Ca(OH)2 [P212121] was studied in ML-DFT-r2SCAN, where its electron–LO-phonon coupling constant α_e equals 2.7.
hexagonal ZnMn3Bi3 [P6_3/m] was studied in ML-DFT-r2SCAN, where its intensity reflection coefficient at 633 nm equals 56 %.
cubic PtCu3Ga4Al4 [P-43m] was studied in ML-DFT-r2SCAN, where its stiffness coefficient c13 equals 87 GPa.
Within ML-r2SCAN+U shifted to the HSE06 gap, CrCoNiSnO6 [P21/c] is found to have a refractive index n (λ → ∞) of 2.2.
Within ML-r2SCAN and r2SCAN+rVV10, K3InCl6 [P-31c] is found to have an electronic part of the polarisability (α_el) of 23 Å³ per formula unit.
triclinic CaAsO(PO4) [P-1] was studied in ML-DFT-r2SCAN, where its hole density-of-states effective mass equals 4 m_0.
Rb2CuBr4 [P21/m] was studied in ML-r2SCAN+rVV10 shifted to the HSE06 gap, where its energy at which direct absorption first reaches 10 per micrometre equals 2.0 eV.
Substitutional F on the Te site in tetragonal ordered Cd0.75Zn0.25Te [I-42m] (in the growth that favours it most) was studied in ML-r2SCAN+rVV10 with HSE06 band edges (remark: further charges may be stable), where its ΔE_f(q = 0) with the Fermi energy at the VBM equals 2.2 eV.
tetragonal Ca2Cu7Si22Ag14PdPt28 [P-4m2] was studied in ML-DFT-r2SCAN, where its resistivity × MFP, worst axis equals 39 ×10⁻¹⁶ Ω m².
monoclinic W2Mo5Cr [P2/m] was studied in ML-DFT-r2SCAN, where its estimated band gap including spin-orbit coupling equals 0.0 eV.
tetragonal Mg8CuZn4 [I4/m] was studied in ML-DFT-r2SCAN, where its atomization energy per atom with SOC equals 1.9 eV/atom.
Within ML-DFT-r2SCAN, hexagonal Th3Ti7Ga2Ge9 [P-62m] is found to have a first (lowest) plasmon energy of 16 eV.